These calculated values have been blurred a little, so none is exact.

Property: activation energy of diffusion; system: v_Ag-mediated Re_Ag diffusion in fcc Ag (#225) (remark: The lowest form has the vacancy as far from the guest as the definition allows, so they may repel, and be kept together only by the definition); approximate r²SCAN value: about 2.1 eV.
We consider v_Nb-mediated Ru_Nb diffusion in bcc Nb (#229), for which the approximate r²SCAN activation energy of diffusion is about 4.53 eV.
System: v_Pt-mediated Au_Pt diffusion in fcc Pt (#225); functional: approximate r²SCAN; activation energy of diffusion: about 1.9 eV.
Going by approximate r²SCAN, the activation energy of diffusion for vacancy-mediated vanadium diffusion on the Au sublattice in fcc Au (#225) should be about 0.93 eV.
For a system consisting of v_Ti-mediated W_Ti diffusion in hcp Ti (#194), the approximate r²SCAN activation energy of diffusion is 3.3 eV.
For v_Ti-mediated Si_Ti diffusion in hcp Ti (#194), the activation energy of diffusion expected from approximate r²SCAN is about 3.2 eV.
Checked the approximate r²SCAN activation energy of diffusion for v_Au-mediated Zn_Au diffusion in fcc Au (#225) and got 0.33 eV.
Q: What is the approximate r²SCAN activation energy of diffusion for v_Ti-mediated Re_Ti diffusion in hcp Ti (#194)? A: about 3.07 eV.
Method: approximate r²SCAN; property: activation energy of diffusion; structure: v_Al-mediated Cr_Al diffusion in fcc Al (#225) (remark: The lowest form has the vacancy as far from the guest as the definition allows, so they may repel, and be kept together only by the definition); value: 2.12 eV.
[approximate r²SCAN] The activation energy of diffusion for v_Ru-mediated Co_Ru diffusion in hcp Ru (#194) is about 4.4 eV.
With approximate r²SCAN, the activation energy of diffusion for v_Rh-mediated Re_Rh diffusion in fcc Rh (#225) is 4.46 eV.
At the approximate r²SCAN level, the activation energy of diffusion for Au migration by the vacancy mechanism in Ni (Fm-3m, fcc, on Ni's site, paired with a vacancy of Ni) is about 2.64 eV.
